Estimates from a network trained on simulations for materials that may not exist (not calculations)

When the ZnTe(110)/ZnSe(110) interface is calculated with ML-r2SCAN+rVV10 (remark: this method failed a lab check), the separation work is 0.56 J m-2. We ran ML-r2SCAN+rVV10 on the fcc Co(100)/hexagonal NbN(10-10) interface (remark: this method failed a lab check) and found that its separation work is 2.96 J m-2.